These calculated values have been blurred a little, so none is exact.

In the case of F on O's site next to N on O's site in MgO (Fm-3m), the transition level below conduction band (+1/0) from approximate HSE06 is about 4.3 eV.
For manganese substituting for gallium adjacent to carbon substituting for nitrogen in wurtzite GaN (P63mc), we find the approximate HSE06 transition level below conduction band (0/-1) to be about 1.50 eV.
The approximate HSE06 transition level below conduction band (+1/0) for titanium substituting for hafnium adjacent to strontium substituting for hafnium in ordered Hf0.5Zr0.5O2 (Pc, compositionally ordered alloy) (remark: the host may rearrange around Sr_Hf–Ti_Hf(+1); a lower state of Sr_Hf–Ti_Hf(+1) may be missing; the host may rearrange around Sr_Hf–Ti_Hf(0)) is about 5.10 eV.
Method: approximate HSE06; property: transition level below conduction band (0/-2); structure: nitrogen substituting for oxygen adjacent to arsenic substituting for silicon in quartz (SiO2) (P3221) (remark: the host may rearrange around As_Si–N_O(-2)); value: 1.77 eV.
The approximate HSE06 functional places the transition level below conduction band (+2/+1) for interstitial hydrogen adjacent to chlorine substituting for selenium in 2H-WSe2 at about 0.88 eV.
Note on carbon substituting for silicon adjacent to carbon substituting for nitrogen in β-Si3N4 (P63/m): transition level below conduction band (+1/0) with approximate HSE06 is 5.07 eV.
Next is N on Si's site next to interstitial O in diamond cubic Si (Fd-3m), where approximate HSE06 puts the transition level below conduction band (0/-1) at 0.3 eV.
As for a gallium vacancy adjacent to silicon substituting for arsenic in zincblende GaAs (F-43m) (remark: Si_As–v_Ga(0) can rearrange into a lower defect; Si_As–v_Ga can rearrange into a lower defect), the transition level below conduction band (0/-2) with approximate HSE06 comes out at 1.2 eV.
As for fluorine substituting for oxygen adjacent to carbon substituting for oxygen in baddeleyite (ZrO2) (remark: C_O–F_O(+7) may not be converged), the transition level below conduction band (+7/+5) with approximate HSE06 comes out at 3.24 eV.
